Estimated by a model fitted to DFT

bixbyite In2O3, C_i defect paired with Na at an interstitial site at nearest-neighbour distance; ML-estimated HSE06; binding energy (positive if they attract) (C_i(0) + Na_i(+1) → C_i–Na_i(+1)): 0.4 eV
quartz (SiO2) in P3221, B on Si's site next to Te on O's site; ML-estimated HSE06; neutral binding energy: 3.08 eV